Rough figures, taken from calculations and perturbed at random

## alpha-Al2O3 [R-3c], Cl at a site normally held by O immediately neighbouring N on the O sublattice
approximate HSE06 results
binding energy (positive if they attract) (Cl_O(+1) + N_O(0) → Cl_O–N_O(+1)): 0.11 eV

## w-AlN, substitutional gallium on the aluminum sublattice paired with an extra, interstitial hydrogen atom
approximate HSE06 results
binding energy of the pair in charge state -1: 0.38 eV

## m-HfO2, nearest-neighbour configuration of one Zr atom in place of a host Hf atom and a single Nb atom replacing Hf
approximate HSE06 results
binding energy (positive if they attract) (Fermi level at mid-gap): 0.21 eV

## HfZrO4 [Pc], Ga_Hf-Y_Zr complex, an ordered alloy
approximate HSE06 results
binding energy (positive if they attract) (Ga_Hf(-1) + Y_Zr(-1) → Ga_Hf–Y_Zr(-2)): 0.15 eV

## alpha-GaN, nearest-neighbor pair of Mn in place of one Ga atom and C on the Ga site
approximate HSE06 results
association energy for C_Ga(+1) + Mn_Ga(+2) → C_Ga–Mn_Ga(+3): -0.01 eV

## 3C-SiC, interstitial F atoms carrying total charge -1
approximate r2SCAN results
remark: At the lowest form or the saddle a carrier is only weakly bound, and spreads over much of the supercell; At the highest saddle the closed shell isn't the lowest electronic state
migration barrier (in all three dimensions): 2.73 eV

## Ga2O3 [C2/m], mobile interstitial C with charge +4, β-phase
approximate HSE06 results
rate-limiting migration barrier (along [0 1 0]): 1.99 eV